# Neural-network predictions for possibly hypothetical materials (not simulated directly)

compound  symmetry  system  method  remark  result
hexagonal ZrTe(10-11)/monoclinic Cu2SiS3(010)  -  -  ML-r2SCAN+rVV10 with HSE06 band edges  this method failed a lab check  φ_Bn 1.27 eV
europium(III) oxychloride  #129  Cl hopping between interstitial positions, path: the easiest  ML-r2SCAN+rVV10 on a learned potential's paths  -  diffusion energy barrier 0.09 eV